| Crystal | Symmetry | Functional | Mean atomic volume [Å3/atom] |
|---|---|---|---|
| K2ThSeS2 | C2/m, monoclinic | ML-r2SCAN+rVV10 | 30.0 |